Surrogate-model predictions

According to ML-estimated r²SCAN+rVV10, P63/mmc Ti(10-11) on P63/mmc Er(0001) has a work of separation of 3.08 J/m². According to ML-estimated r²SCAN+rVV10, tetragonal W2B(001) deposited on cubic SrPd2(100) has a work of separation of 3.57 J/m². At the ML-estimated r²SCAN+rVV10 level, bcc Cr(111) deposited on bcc Nb(110) shows a work of separation of 3.63 J/m². According to ML-estimated r²SCAN+rVV10, cubic Mo3Ge(100) deposited on A15 Cr3Si(100) has a work of separation of 4.4 J/m². At the ML-estimated r²SCAN+rVV10 level, orthorhombic SrSn(010) deposited on rutile RuO2(110) shows a work of separation of 2.02 J/m². According to ML-estimated r²SCAN+rVV10, orthorhombic BaI2(100) deposited on monoclinic TaON(100) has a work of separation of 0.67 J/m². At the ML-estimated r²SCAN+rVV10 level, tetragonal MoSi2(001) deposited on tetragonal CuMnAs(001) shows a work of separation of 3.23 J/m². At the ML-estimated r²SCAN+rVV10 level, R-3m Sb(0001) on Im-3m W(110) shows a work of separation of 1.89 J/m². According to ML-estimated r²SCAN+rVV10, rhombohedral Ga3PO7(11-20) deposited on trigonal BaMg2Bi2(10-11) has a work of separation of 2.05 J/m². According to ML-estimated r²SCAN+rVV10, Pm-3m ZrIr3(110) on P63/mcm Zr5Si3(10-10) has a work of separation of 5.92 J/m². According to ML-estimated r²SCAN+rVV10, trigonal CaZn2P2(0001) deposited on trigonal SrMg2N2(10-11) has a work of separation of 1.1 J/m². At the ML-estimated r²SCAN+rVV10 level, tetragonal NbPd3(101) deposited on rhombohedral ZnSnF6(01-12) (remark: this method failed a lab check: work of separation) shows a work of separation of 2.12 J/m².